Learned estimates of DFT results (not first-principles results):

ML-r2SCAN and r2SCAN+rVV10 predicts that CaTa2Si4O14 [P21] has an ε∞ of 3.09.